tetragonal BaHI(001)/rhombohedral CaCN₂(011̄2)
functional: ML-r²SCAN+rVV10
remark: this method failed a lab check
work per unit area to separate the interface into two free surfaces: 0.28 J/m^2

P63mc Ru7B3(0001) on Fd-3m Si(110), fit 2
functional: ML-r²SCAN+rVV10
remark: this method failed a lab check
work per unit area to separate the interface into two free surfaces: 4.57 J/m^2

orthorhombic Ge₂ON₂(110)/trigonal MgBe₂N₂(0001)
functional: ML-r²SCAN+rVV10
remark: this method failed a lab check
work per unit area to separate the interface into two free surfaces: 1.67 J/m^2

tetragonal Bi₂O₂Se(103)/orthorhombic LaGaO₃(110)
functional: ML-r²SCAN+rVV10
remark: this method failed a lab check
work per unit area to separate the interface into two free surfaces: 1.22 J/m^2

Pnma Ca2Si(001) on Fdd2 TiP2S6(100)
functional: ML-r²SCAN+rVV10
remark: this method failed a lab check
work per unit area to separate the interface into two free surfaces: 1.48 J/m^2

tetragonal Ti₅Si₄(001)/tetragonal MoO₂(001), fit 4
functional: ML-r²SCAN+rVV10
remark: this method failed a lab check
work per unit area to separate the interface into two free surfaces: 3.38 J/m^2

tetragonal Hf₃Te₂(001)/cubic BP(110), fit 2
functional: ML-r²SCAN+rVV10
remark: this method failed a lab check
work per unit area to separate the interface into two free surfaces: 0.35 J/m^2

cubic Li₂S(111)/rhombohedral KLaO₂(0001)
functional: ML-r²SCAN+rVV10
remark: this method failed a lab check
work per unit area to separate the interface into two free surfaces: 0.31 J/m^2

rhombohedral PtCoO₂(011̄2)/orthorhombic BiVO₄(010)
functional: ML-r²SCAN+rVV10
remark: this method failed a lab check
work per unit area to separate the interface into two free surfaces: 1.05 J/m^2

cubic HfIr₃(111)/cubic GaAs(110)
functional: ML-r²SCAN+rVV10
remark: this method failed a lab check
work per unit area to separate the interface into two free surfaces: 2.84 J/m^2

tetragonal LaOF(100)/monoclinic MoTe₂(001)
functional: ML-r²SCAN+rVV10
remark: this method failed a lab check
work per unit area to separate the interface into two free surfaces: 0.39 J/m^2

tetragonal BaTiO₃(100)/cubic CdSe(110)
functional: ML-r²SCAN+rVV10
remark: this method failed a lab check
work per unit area to separate the interface into two free surfaces: 0.54 J/m^2

orthorhombic BiTaO₄(110)/hexagonal NbGe₂(101̄1)
functional: ML-r²SCAN+rVV10
remark: this method failed a lab check
work per unit area to separate the interface into two free surfaces: 1.34 J/m^2

rhombohedral KLaTe₂(101̄4)/orthorhombic ZrO₂(100)
functional: ML-r²SCAN+rVV10
remark: this method failed a lab check
work per unit area to separate the interface into two free surfaces: 0.79 J/m^2

orthorhombic Ca₃AsN(100)/hexagonal MoTe₂(0001)
functional: ML-r²SCAN+rVV10
remark: this method failed a lab check
work per unit area to separate the interface into two free surfaces: 0.55 J/m^2

P63/mmc Os(10-11) on I-42d CuInSe2(101)
functional: ML-r²SCAN+rVV10
remark: this method failed a lab check
work per unit area to separate the interface into two free surfaces: 2.42 J/m^2

orthorhombic MoP₂(111)/cubic MgO(100)
functional: ML-r²SCAN+rVV10
remark: this method failed a lab check
work per unit area to separate the interface into two free surfaces: 0.68 J/m^2

R-3m Ba3Nb2O8(01-12) on Pm-3m CsCl(110), fit 2
functional: ML-r²SCAN+rVV10
remark: this method failed a lab check
work per unit area to separate the interface into two free surfaces: 0.53 J/m^2

cubic Ti₂C(111)/rhombohedral BiFeO₃(112̄0)
functional: ML-r²SCAN+rVV10
remark: this method failed a lab check
work per unit area to separate the interface into two free surfaces: 5.09 J/m^2

hexagonal YCu₅(0001)/cubic Rh₂P(111)
functional: ML-r²SCAN+rVV10
remark: this method failed a lab check
work per unit area to separate the interface into two free surfaces: 3.13 J/m^2

cubic Al(110)/monoclinic ZrS₃(001)
functional: ML-r²SCAN+rVV10
remark: this method failed a lab check
work per unit area to separate the interface into two free surfaces: 0.86 J/m^2

cubic ScNi₂(110)/trigonal SrMg₂Sb₂(0001), fit 2
functional: ML-r²SCAN+rVV10
remark: this method failed a lab check
work per unit area to separate the interface into two free surfaces: 2.14 J/m^2

cubic VH₂(111)/cubic NiMnSb(100)
functional: ML-r²SCAN+rVV10
remark: this method failed a lab check
work per unit area to separate the interface into two free surfaces: 2.53 J/m^2

tetragonal PrSF(001)/orthorhombic Si₂N₂O(100), fit 4
functional: ML-r²SCAN+rVV10
remark: this method failed a lab check
work per unit area to separate the interface into two free surfaces: 1.96 J/m^2